At the ML-r2SCAN+U level, orthorhombic MnW₂IrO₈ (Cmmm) shows a C12 of 40 GPa.

According to ML-r2SCAN+rVV10, AgSnTe2 (R-3m) has an E_coh with spin-orbit coupling of 2.89 eV atom⁻¹.

At the ML-r2SCAN meta-GGA level, tetragonal Ca₃Hf₂In₄Pt₃Rh₃ (P4mm) shows a Pugh ratio (K/G) of 2.97.

According to ML-r2SCAN meta-GGA, tetragonal YHfAs (I4/mmm) has an interband ε_2 at 5 eV of 9.7.

At the ML-r2SCAN meta-GGA level, tetragonal SrCaMgN₂ (I4mm) shows an effective d_33 along the optimum direction of 9.6 pC/N.

According to ML-r2SCAN+U, As3Cr(MoO4)6 (R3) has a density of states effective mass for electrons of 4.2 mₑ.

According to ML-r2SCAN+rVV10, cubic Ag₃PO₄(100) grown on orthorhombic Mg₂SiO₄(101) has an interfacial dipole shift of 1.13 eV.

According to ML-r2SCAN meta-GGA, monoclinic Cu₂BeSiSe₂S₂ (C2) (at 300 K) has a percentage of the inverse lifetime of heat-carrying phonons due to four-phonon collisions of 9.7.